# Neural-network predictions for known or invented materials (not simulated directly)

ML-r2SCAN with hybrid band edges gives amorphous La0.8Hf0.2O1.6 on monolayer MoSe2 (remark: a learned potential made the glass; this method failed a lab check) a conduction band offset ΔE<sub>c</sub> (positive if lower in the semiconductor) of 3.32 eV.
ML-r2SCAN with hybrid band edges gives amorphous Sn<sub>0.7</sub>Sc<sub>0.3</sub>O<sub>1.85</sub>/4H-SiC (remark: a learned potential made the glass; this method failed a lab check) a conduction band offset ΔE<sub>c</sub> (positive if lower in the semiconductor) of -1.41 eV.
ML-r2SCAN with hybrid band edges gives amorphous BeO/Si (remark: a learned potential made the glass; this method failed a lab check) a conduction band offset ΔE<sub>c</sub> (positive if lower in the semiconductor) of 2.99 eV.
ML-r2SCAN with hybrid band edges predicts that amorphous La0.6Ga0.4O1.5 on GaN (remark: a learned potential made the glass; this method failed a lab check) has a conduction band offset ΔE<sub>c</sub> (positive if lower in the semiconductor) of 1.44 eV.
ML-r2SCAN with hybrid band edges predicts that amorphous Ga0.9Ta0.1O1.6 on monolayer WSe2 (remark: a learned potential made the glass; this method failed a lab check) has a conduction band offset ΔE<sub>c</sub> (positive if lower in the semiconductor) of -0.38 eV.
ML-r2SCAN with hybrid band edges predicts that amorphous Nb0.8Si0.2O1.6 on 4H-SiC (remark: a learned potential made the glass; this method failed a lab check) has a conduction band offset ΔE<sub>c</sub> (positive if lower in the semiconductor) of -0.19 eV.
ML-r2SCAN with hybrid band edges gives amorphous Zn<sub>0.8</sub>Y<sub>0.2</sub>O<sub>1.1</sub>/4H-SiC (remark: a learned potential made the glass; this method failed a lab check) a conduction band offset ΔE<sub>c</sub> (positive if lower in the semiconductor) of -1.57 eV.
ML-r2SCAN with hybrid band edges predicts that amorphous Si<sub>0.9</sub>Al<sub>0.1</sub>N<sub>1.3</sub>/MoS<sub>2</sub> monolayer (remark: a learned potential made the glass; this method failed a lab check) has a conduction band offset ΔE<sub>c</sub> (positive if lower in the semiconductor) of 1.75 eV.